Neural-network predictions (not calculations)

crystal  space group  case  method  result
monoclinic ThPPb  Cm, monoclinic  -  ML-DFT-r2SCAN  estimated energy gap 0.00 eV
monoclinic CsAl₂VOF₁₀  P2₁/c, monoclinic  evaluated at temperature T = 300 K  ML-DFT-r2SCAN  lattice thermal conductivity without isotope scattering 1.20 W/(m K)
interface between ScCo and Si(100), with interfacial Cl  -  -  ML-DFT-r2SCAN  interfacial energy -0.28 J m-2
orthorhombic Na₂SbO₄  Pbca, orthorhombic  -  ML-DFT-HSE06  formation energy per atom -1.40 eV per atom